compound  symmetry  method  shear modulus [GPa]
ScNiPt6  P4/mmm  ML-r2SCAN  89
TlYSe2  R-3m  ML-r2SCAN+rVV10  26.8
LuTiWC3  P63/mmc  ML-r2SCAN  165
LaSnTe  P4/nmm  ML-r2SCAN+rVV10  28.4
Sr4BiAsO  I4mm  ML-r2SCAN+rVV10  30.2
SrGe2Zn  R-3m  ML-r2SCAN  33.9
Rb2CaCeO4  P2/m  ML-r2SCAN  38.7
Na2Ca2Cu9Ir3  P4/mbm  ML-r2SCAN  37.0
Ba4Gd3Cd2Br14Cl7  P21/c  ML-r2SCAN+rVV10  12.7
ScMnPd2  P4/mmm  ML-r2SCAN  42.4
Sr4Mg  I4/mmm  ML-r2SCAN  7.9
Zr6AuP2  P-62m  ML-r2SCAN  70